Typical value at room temperature, ML-estimated characteristic Debye temperature of AlRh2Ti: 386 K

Typical value at room temperature, ML-estimated characteristic Debye temperature of HfRhSi: 355 K

Typical value at room temperature, ML-estimated characteristic Debye temperature of Sb2PdIr: 217 K

Typical value at room temperature, ML-estimated characteristic Debye temperature of MnSn0.97S0.03Ru2 (Fm-3m): 331 K

Typical value at room temperature, ML-estimated characteristic Debye temperature of Cd0.9Sr0.1O: 386 K

Typical value at room temperature, ML-estimated characteristic Debye temperature of LaOs0.4Co3.6As12: 400 K

Typical value at room temperature, ML-estimated characteristic Debye temperature of LaNi4P12: 537 K

Typical value at room temperature, ML-estimated characteristic Debye temperature of BaGa9Co2 (P6/mmm): 341 K